# Predictions of a model fitted to DFT for materials that may not exist (not simulated directly)

[ML-HSE06 with spin–orbit coupling] ZnCdS (Zn content 37.5%)/AlGaAs (Al content 43.75%) heterojunction, pseudomorphic on AlAs(110) (remark: this method failed a lab check): VBO (Zn0.375Cd0.625S relative to Al0.4375Ga0.5625As) = -1.3 eV
[ML-HSE06 with spin–orbit coupling] In0.4375Al0.1875Ga0.375As0.5Sb0.5/In0.25Al0.5625Ga0.1875As0.5Sb0.5 heterojunction, pseudomorphic on In0.75Al0.25As(001) (remark: this method failed a lab check): VBO (In0.4375Al0.1875Ga0.375As0.5Sb0.5 relative to In0.25Al0.5625Ga0.1875As0.5Sb0.5) = 0.2 eV
[ML-HSE06 with spin–orbit coupling] In0.125Ga0.875As0.625Sb0.375/MgSe on Al0.3125Ga0.6875P(001) (remark: this method failed a lab check): VBO (In0.125Ga0.875As0.625Sb0.375 relative to MgSe) = 2.3 eV
[ML-HSE06 with spin–orbit coupling] AlGaAs (Al content 50%)/AlGaAs (Al content 93.75%) heterojunction, pseudomorphic on GaAs0.875P0.125(001) (remark: this method failed a lab check): VBO (Al0.5Ga0.5As relative to Al0.9375Ga0.0625As) = 0.3 eV
[ML-HSE06 with spin–orbit coupling] ZnCdSe (Zn content 62.5%)/Hg0.25Zn0.375Cd0.1875Mg0.1875Se heterojunction, pseudomorphic on Zn0.625Cd0.375Se(001) (remark: this method failed a lab check): VBO (Zn0.625Cd0.375Se relative to Hg0.25Zn0.375Cd0.1875Mg0.1875Se) = 0.0 eV
[ML-HSE06 with spin–orbit coupling] InSb/MgSeTe (Te content 25%) heterojunction, pseudomorphic on In0.3Ga0.7As(110) (remark: this method failed a lab check): VBO (InSb relative to MgSe0.75Te0.25) = 2.4 eV
[ML-HSE06 with spin–orbit coupling] In0.1875Ga0.8125As0.25P0.75/SiGe (Ge content 96.875%) heterojunction, pseudomorphic on Ge(110) (remark: this method failed a lab check): VBO (In0.1875Ga0.8125As0.25P0.75 relative to Si0.03125Ge0.96875) = -0.8 eV
[ML-HSE06 with spin–orbit coupling] InGaAs (In content 12.5%)/HgMgS (Hg content 12.5%) heterojunction, pseudomorphic on GaAs(001) (remark: this method failed a lab check): VBO (In0.125Ga0.875As relative to Hg0.125Mg0.875S) = 2.1 eV
[ML-HSE06 with spin–orbit coupling] InGaP (In content 75%)/GaSb heterojunction, pseudomorphic on GaAs(001) (remark: this method failed a lab check): VBO (In0.75Ga0.25P relative to GaSb) = -1.5 eV
[ML-HSE06 with spin–orbit coupling] AlGaP (Al content 75%)/MgS heterojunction, pseudomorphic on GaP(001) (remark: this method failed a lab check): VBO (Al0.75Ga0.25P relative to MgS) = 1.7 eV
[ML-HSE06 with spin–orbit coupling] GaAs0.375Sb0.625/AlAs0.1875Sb0.8125 on In0.3125Ga0.6875As(001) (remark: this method failed a lab check): VBO (GaAs0.375Sb0.625 relative to AlAs0.1875Sb0.8125) = 0.3 eV
[ML-HSE06 with spin–orbit coupling] Mg0.0625Zn0.6875Cd0.25Se/In0.3125Ga0.6875As0.1875P0.8125 on Hg0.4375Cd0.5625S(001) (remark: this method failed a lab check): VBO (Mg0.0625Zn0.6875Cd0.25Se relative to In0.3125Ga0.6875As0.1875P0.8125) = -0.7 eV